# Values estimated by a neural network for real and hypothetical materials (not simulated directly)

With ML-r2SCAN+rVV10, we obtain for a R-3m RbLuS2(10-14)/Fm-3m Rb2Se(110) stack (remark: this method failed a lab check) a work of separation W_sep of 0.4 J/m².

With ML-r2SCAN+rVV10, we obtain for a Pm-3m Fe4N(100)/Amm2 SrNb6O16(010) stack (remark: this method failed a lab check) a work of separation W_sep of 2.3 J/m².

Calculations on Pmmn RuB2(100) on Pnma NiGe(101) with ML-r2SCAN+rVV10 (remark: this method failed a lab check) yield a work of separation W_sep of 3.2 J/m².

Calculations on a Pbcn FeAl3Si2(001)/P63/mmc Ru(0001) stack with ML-r2SCAN+rVV10 (remark: this method failed a lab check) yield a work of separation W_sep of 4.5 J/m².

Calculations on a P-3m1 Mg3Sb2(10-11)/Pnma IrGe(011) stack with ML-r2SCAN+rVV10 (remark: this method failed a lab check) yield a work of separation W_sep of 1.4 J/m².

With ML-r2SCAN+rVV10, we obtain for Cmm2 V2MoO8(100) on P63mc ZnO(10-10) (remark: this method failed a lab check) a work of separation W_sep of 1.2 J/m².

Calculations on an I4/m Zr5Te4(110)/I41/amd Sn(101) stack with ML-r2SCAN+rVV10 (remark: this method failed a lab check) yield a work of separation W_sep of 1.0 J/m².

With ML-r2SCAN+rVV10, we obtain for an Immm V3B4(110)/P63/mmc La(0001) stack (remark: this method failed a lab check) a work of separation W_sep of 3.1 J/m².

Calculations on a Fm-3m Cu(100)/P-1 Ca2V2O7(101) stack with ML-r2SCAN+rVV10 (remark: this method failed a lab check) yield a work of separation W_sep of 0.8 J/m².

With ML-r2SCAN+rVV10, we obtain for an I4/mmm Ba3In2O6(001)/P42/mnm MnF2(100) stack (remark: this method failed a lab check) a work of separation W_sep of 0.9 J/m².

Calculations on Fd-3m YPt2(110) on R-3m CaGa2As2(20-25) with ML-r2SCAN+rVV10 (remark: this method failed a lab check) yield a work of separation W_sep of 2.0 J/m².

Calculations on a Pmc21 InGaN2(100) [wurtzite (11-20)]/Pna21 ZnGeN2(010) stack with ML-r2SCAN+rVV10 (remark: this method failed a lab check) yield a work of separation W_sep of 3.7 J/m².